Estimated by a model fitted to DFT

At the surrogate HSE06 level, Ca at a site normally held by Zr immediately neighbouring one La atom in place of a host Hf atom in HfZrO4 [Pc] (an ordered alloy) shows an energy released by the reaction Ca_Zr(0) + La_Hf(+1) → Ca_Zr–La_Hf(+1) of 0.75 eV.
At the surrogate HSE06 level, the first-neighbour pair formed by the Na-on-Zr substitution and Cl at an interstitial site in monoclinic ZrO2 [P21/c] shows an association energy for Na_Zr(-3) + Cl_i(-1) → Na_Zr–Cl_i(-4) of 0.24 eV.
According to estimated HSE06, niobium on the aluminum site next to zirconium on the aluminum site in zinc-blende AlAs [F-43m] has a binding energy associated with Nb_Al(0) + Zr_Al(-1) → Nb_Al–Zr_Al(-1) of 0.45 eV.
At the estimated HSE06 level, Ge occupying one Si site and substitutional Mn on the C site on neighbouring sites in 4H-SiC [P63mc] shows a stabilization energy of the pair in Ge_Si(0) + Mn_C(+1) → Ge_Si–Mn_C(+1) of 0.2 eV.
At the surrogate HSE06 level, the O interstitial paired with Fe on the Al sublattice at nearest-neighbour distance in alpha-Al2O3 shows a binding energy (positive if they attract) (Fermi level at the valence band's top) of -0.64 eV.
At the estimated HSE level, the complex formed by H in an interstitial position and vanadium in an interstitial position in Si-I shows a binding energy for H_i^{0} + vanadium_i^{1+} ⇌ (H_i–vanadium_i)^{1+} (positive = bound) of 1.86 eV.
According to surrogate HSE06, a nearest-neighbor pair of an extra, interstitial lithium atom and a F_O substitution in monoclinic HfO2 [P21/c] has a binding energy (positive if they attract) (F_O(-1) + Li_i(-1) → F_O–Li_i(-2)) of 0.57 eV.
According to ML-predicted HSE06, Cl occupying one S site with Ni at an interstitial site as its nearest neighbour in 2H-MoS2 [P63/mmc] has a binding energy associated with Cl_S(+1) + Ni_i(0) → Cl_S–Ni_i(+1) of 0.05 eV.
At the ML-predicted HSE06 level, Na on the Ga sublattice directly beside the Cu_Ga substitutional defect in zinc-blende GaAs shows a pair binding energy (Cu_Ga(0) + Na_Ga(-1) → Cu_Ga–Na_Ga(-1)) of 0.43 eV.
At the ML-HSE06 level, an As atom occupying a N site next to Hf replacing a Ga atom in wurtzite GaN shows a pair binding energy (As_N(0) + Hf_Ga(+1) → As_N–Hf_Ga(+1)) of -0.17 eV.
At the ML-predicted HSE06 level, Ag on Al's site next to C on Al's site in wurtzite AlN shows a binding energy with the Fermi level at the valence band's top of 0.62 eV.
According to ML-estimated HSE06, a nearest-neighbor pair of a Ge_i interstitial and In replacing a Ge atom in germanium has an energy lowering upon pairing, In_Ge(-1) + Ge_i(+2) → In_Ge–Ge_i(+1) of 1.01 eV.
At the surrogate HSE06 level, the nearest-neighbour configuration of the Cd_Zn substitutional defect and H at an interstitial site in B4 ZnO shows a binding energy in the neutral charge state of 0.23 eV.
At the ML-predicted HSE06 level, an empty In lattice site as a nearest neighbour of Ga on the In sublattice in zinc-blende InP shows a binding energy of the pair in charge state -2 of 0.08 eV.
According to ML-estimated HSE06, substitutional Hf on the Al site immediately neighbouring one Sn atom in place of a host La atom in rhombohedral LaAlO3 has a binding energy of the complex formed via Hf_Al(+1) + Sn_La(-1) → Hf_Al–Sn_La(0) of 0.45 eV.
According to estimated HSE06, the nearest-neighbour pair of In on the Ga sublattice and an extra N atom between lattice sites in zinc-blende GaP has a binding energy associated with In_Ga(0) + N_i(+1) → In_Ga–N_i(+1) of 0.1 eV.